A fitted model's guesses (not calculations)

trigonal BaMg₂P₂ (P-3m1), O_P defect, growth conditions most conducive to defect formation; ML-r2SCAN+rVV10 with HSE06 band edges (remark: further charges may be stable); defect formation energy E^f for a mid-gap Fermi level 1.45 eV
trigonal BaBe₂As₂ (P-3m1), K_Ba defect, growth conditions most conducive to defect formation; ML-r2SCAN with HSE06 band edges (remark: further charges may be stable); defect formation energy E^f for a mid-gap Fermi level -0.31 eV
orthorhombic SrCa₂Zr₅SnO₁₅ (Fmm2), v_O defect, growth conditions most conducive to defect formation; ML-r2SCAN with HSE06 band edges (remark: further charges may be stable); defect formation energy E^f for a mid-gap Fermi level 1.02 eV
IrTiSe (P21/c), Ti vacancy, in the growth that favours it most; ML-r2SCAN with HSE06 band edges (remark: further charges may be stable); defect formation energy E^f for a mid-gap Fermi level 2.04 eV